# Approximate values from a learned model (not first-principles results)

crystal; symmetry; case; theory; remark; result
AgF2; Immm, #71; (103) facet; ML-r2SCAN meta-GGA; -; surface energy σ 0.34 J/m^2
V2GaC; P63/mmc; -; ML-r2SCAN meta-GGA; -; αV/3 at room temperature 7.5 10⁻⁶/K
LiYGeO4; P2_1/c, #14; (001) facet, from the bulk band edges; ML-HSE06 hybrid DFT; -; ionization potential (IP) 8.27 eV
a-In0.24S0.76; -; -; ML-r2SCAN with HSE06's shift; "a learned potential made the glass; this method failed a lab check"; predicted optical band gap (Tauc) 1.91 eV
RbCr4O8; I4/m, #87; -; ML-r2SCAN+U; -; plasma frequency 0.90 eV
Sr2SnS4; Cmmm; neutral S vacancy, S-rich; ML-r2SCAN+rVV10; -; formation energy E_f 2.30 eV
a-Ge0.36Sb0.17Te0.47; -; -; ML-r2SCAN+D3; a learned potential made the glass; predicted band gap Eg excluding band-tail states 0.94 eV
VPd2/CdTe(001) Schottky junction; -; -; ML-r2SCAN with HSE06 band edges; this method failed a lab check; Ec − EF at the interface 0.46 eV
RhFe3Ga2; P4/mmm; -; ML-r2SCAN meta-GGA; -; bulk modulus K 165 GPa
HfSi2(021)/Si3Ge(110) [diamond structure (100)] interface, coincidence cell 2; -; -; ML-r2SCAN+rVV10; this method failed a lab check; work of separation W_sep 2.12 J/m^2
amorphous Zn81In10Si9 oxide; -; -; ML-r2SCAN+rVV10; a learned potential made the glass; formation energy relative to the pure elements -1.75 eV atom⁻¹
AlxGa1−xSb (x = 0.875)/InxAl1−xAs (x = 0.3125) heterojunction (substrate: InP(001)); -; -; ML-HSE06 + spin-orbit coupling; this method failed a lab check; conduction-band edge of In0.3125Al0.6875As above that of Al0.875Ga0.125Sb -0.12 eV
largely disordered AuTi on amorphous HfO2; -; -; ML-r2SCAN meta-GGA; "a learned potential made the glass; this method failed a lab check"; eWF 3.82 eV
Ni3IrGa2; P2/m; (10-2) surface; ML-r2SCAN+rVV10; -; surface energy σ 2.10 J/m^2
RbPd2O3; R-3m; at 300 K; ML-r2SCAN meta-GGA; -; isotope-pure lattice thermal conductivity (LTC) 7.1 W/m-K
TaNbW2Se8; P-4m2, #115; -; ML-r2SCAN+rVV10; -; plasma frequency 1.55 eV